- film of Ag3Co on SiO2: ML-r2SCAN (remark: a learned potential made the glass) rigid work of separation 0.2 J m-2
- rhombohedral LuSc(LaO3)2 in #148: ML-HSE06 predicted band gap E_g 6.0 eV
- triclinic FeSb2S2Cl4 in #2: ML-r²SCAN+rVV10 electron effective mass 1.3 mₑ
- trigonal CsCeTePo in #164: ML-r²SCAN+rVV10 electron effective mass 17 mₑ